Compound	Space group	Method	Modulus of rigidity (G) [GPa]
Sr4LuTaO8	Cmmm	ML-r2SCAN+U	66